Neural-network predictions for materials that may not exist.

Calculations on monolayer PdS2 on NbC(100) with ML-r2SCAN+rVV10 yield an unrelaxed work of adhesion of 1.0 J m⁻². With ML-r2SCAN+rVV10, we obtain for monolayer MoSi2N4 on CoSi2(111) an unrelaxed work of adhesion of 0.3 J m⁻². With ML-r2SCAN+rVV10, we obtain for the 1L InSe/NbC(100) interface an unrelaxed work of adhesion of 0.5 J m⁻². Calculations on the 1L SnO/Cu3Au(111) interface with ML-r2SCAN+rVV10 yield an unrelaxed work of adhesion of 1.2 J m⁻². Calculations on the 1L GaTe/VN(100) interface with ML-r2SCAN+rVV10 yield an unrelaxed work of adhesion of 0.4 J m⁻². With ML-r2SCAN+rVV10, we obtain for the 1L ZrS3/TaSe2 interface an unrelaxed work of adhesion of 0.3 J m⁻². With ML-r2SCAN+rVV10, we obtain for the 1L WSSe (S side down)/Al(110) interface an unrelaxed work of adhesion of 0.6 J m⁻². With ML-r2SCAN+rVV10, we obtain for the 1L InSe/Ag(111) interface an unrelaxed work of adhesion of 0.6 J m⁻². Calculations on the 1L PbI2/HfN(100) interface with ML-r2SCAN+rVV10 yield an unrelaxed work of adhesion of 1.7 J m⁻². Calculations on the 1L MoTe2/PdBi2 interface with ML-r2SCAN+rVV10 yield an unrelaxed work of adhesion of 0.3 J m⁻². Calculations on the 1L ZrNCl/Bi(0001) interface with ML-r2SCAN+rVV10 yield an unrelaxed work of adhesion of 0.2 J m⁻². With ML-r2SCAN+rVV10, we obtain for the 1L BiOCl/Bi(0001) interface an unrelaxed work of adhesion of 0.3 J m⁻².